Machine-learning estimates, not calculations

compound	space group	case	functional	remark	result
α-quartz SiO2	-	complex formed by a beryllium dopant on a silicon site and a sulfur dopant on an oxygen site	ML-estimated HSE06	shallow levels aren't counted	(3+/2+) charge transition level below the CBM 7.13 eV
alpha-Al2O3	R-3c	Sr on Al's site next to interstitial Be	ML-predicted HSE06	shallow levels aren't counted	(+/−) charge transition level below the CBM 1.73 eV
gallium phosphide (GaP)	-	complex formed by a magnesium dopant on a gallium site and a titanium dopant on a gallium site	ML-estimated HSE06	shallow levels aren't counted	(0/−) charge transition level below the CBM 0.88 eV
β-Ga2O3	C2/m	Se on O's site next to interstitial Ga	surrogate HSE06	shallow levels aren't counted	(3+/+) charge transition level below the CBM 0.6 eV